Surrogate-model predictions

We ran estimated HSE06 on scandium on the gallium site paired with zinc replacing a gallium atom in zinc-blende GaAs and found that its binding energy (attraction positive) for Sc_Ga(0) + Zn_Ga(-1) → Sc_Ga–Zn_Ga(-1) is 0.01 eV. We ran surrogate HSE06 on the Ca_Mo substitutional defect directly beside a single P atom replacing S in 2H-MoS2 and found that its binding energy for all-neutral constituents is 1.19 eV. When a nearest-neighbor pair of a Ni_i interstitial and a Sn_Al substitution in θ-Al2O3 is calculated with surrogate HSE06, the binding energy, neutral complex from neutral partners is 0.76 eV. When the Hf_Ga-P_N pair in wurtzite GaN is calculated with estimated HSE06, the binding energy (positive if they attract) (Fermi level at mid-gap) is -0.22 eV. When the Be_B-Li_i complex in cubic BAs in F-43m is calculated with surrogate HSE06, the fixed-charge binding energy (q = 0) is 0.71 eV. When an interstitial Fe atom adjacent to a single Cr interstitial in silicon is calculated with estimated HSE06, the binding energy for all-neutral constituents is 0.56 eV. When a nearest-neighbor pair of a Cr_i interstitial and interstitial Cr in fluorite CaF2 is calculated with ML-estimated HSE06, the binding energy (positive if they attract) (Cr_i(0) + Cr_i(+1) → Cr_i–Cr_i(+1)) is 0.85 eV. When Fe at a Zr site next to Sc replacing a Zr atom in monoclinic ZrO2 is calculated with surrogate HSE06, the binding energy at E_F = the host's own trapped hole's level is 0.24 eV. We ran ML-estimated HSE06 on a single Mn atom replacing Zn directly beside one Ag atom in place of a host In atom in InGaZnO4 in P2/m (an ordered alloy) and found that its binding energy (positive if they attract) (Fermi level at the conduction band's bottom) is 0.02 eV. We ran estimated HSE06 on O at a N site next to Zr substituting for Si in β-Si3N4 in P63/m and found that its fixed-charge binding energy (q = +1) is 0.71 eV. We ran ML-predicted HSE06 on a nearest-neighbor pair of interstitial N and As substituting for Si in SiGe, ordered as zinc blende (the real alloy is random) and found that its neutral binding energy is 1.1 eV. We ran ML-predicted HSE06 on Be on Mg's site next to interstitial Cu in rock-salt MgO and found that its binding energy of the +3 complex is 0.81 eV.